Estimates for ideal, clean interfaces

Formula & Functional & Work of interfacial separation [J m⁻²] \\
\hline
Ru$_{7}$B$_{3}$(10-10)/Pt(111) interface & ML-estimated r²SCAN+rVV10 & 4.23 \\